Surrogate-model predictions

Crystal  Space group  Case  Method  Remark  Result
CuPdTeO₆  P2₁2₁2, #18  -  ML-r²SCAN+U+rVV10  -  bulk modulus 153 GPa
amorphous Fe29Co47Zr12Hf12  -  -  ML-r²SCAN  a learned potential made the glass; the modulus is about 15% above a fully relaxed glass's  Young's modulus 131 GPa
MgAu₂SiSe₂S₂  Fmm2, #42  Se vacancy, under the most favorable growth conditions for the defect  ML-r²SCAN with HSE06 band edges  further charges may be stable  formation energy with Fermi level in mid gap 1.8 eV
film of HfRe on amorphous HfO₂  -  -  ML-r²SCAN  a learned potential made the glass; this method failed a lab check  effective work function 3.6 eV
melt-quenched amorphous Al₀.₇P₀.₁₃Si₀.₁₂B₀.₀₅O₁.₆₉  -  -  ML-r²SCAN+rVV10  a learned potential made the glass  density 2.8 g/cm³
Zr₅Cs₈O₂H₂F₃₀  P-1, #2  -  ML-HSE06  -  predicted band gap 6.3 eV
Sb3Mn on amorphous SiO2  -  -  ML-r²SCAN  a learned potential made the glass; this method failed a lab check  effective work function 4.4 eV
K2Ag3AuTe3  Cm  -  ML-DD-r²SCANH with spin-orbit coupling  -  predicted band gap 0.9 eV
HgMg2O3  Cc  temperature: 300  ML-r²SCAN  -  mean lattice thermal conductivity with one isotope of each element at 300 K by the Boltzmann equation in r2SCAN 4 W/(m K)
a-Fe₀.₇₅Mo₀.₀₆B₀.₁₉  -  -  ML-r²SCAN  a learned potential made the glass  density 7.6 g/cm³
Na2BeF4  Pnma  -  ML-r²SCAN+rVV10  -  bulk modulus 48 GPa
Ni₂Mg₃La₃Ge  P-62m, #189  -  ML-GGA-PBEsol  -  bulk modulus 61 GPa
CaCl2F8  C2/m  -  ML-r²SCAN0  -  formation energy -1.6 eV per atom
Ba(BF4)2  C2/m  -  ML-HSE06  -  electronic permittivity 2.0
interface between NbH₂ and 6H-SiC (000-1)  -  -  ML-r²SCAN with HSE06 band edges  this method failed a lab check  electron barrier 1.0 eV
bilayer Al2S2O5(OH)4  -  -  ML-r²SCAN+rVV10  this method failed a lab check  work of separation 0.46 J/m²